| formula | functional | GB segregation free energy [eV] |
|---|---|---|
| Tc solute in hcp Co at 450 K | ML-DFT (r2SCAN) | -0.2 |
| solid solution of oxygen in copper at a temperature of 500 K | ML-DFT (r2SCAN) | -0.9 |